Values estimated by a neural network for possibly hypothetical materials.

[ML-DFT-r2SCAN] Na2SbS in Amm2, No. 38: solar absorptance of an opaque sample = 52.4 %
[ML-r2SCAN+rVV10] La8Bi4AsS3 in R-3m, No. 166: solar absorptance of an opaque sample = 64.6 %
[ML-DFT-r2SCAN] Ca12Si2Ru11Au3 in Pmmm: solar absorptance of an opaque sample = 44.4 %
[ML-DFT-r2SCAN] Sr3WTe5 in P2/m, No. 10: solar absorptance of an opaque sample = 72.4 %